Values estimated by a neural network for possibly hypothetical materials:

We ran ML-r2SCAN+rVV10 on La2RuSi (space group R3m) and found that its incompressibility is 37.9 GPa. We ran ML-r2SCAN on Co3Ge2Si (space group P6/mmm) and found that its incompressibility is 187 GPa.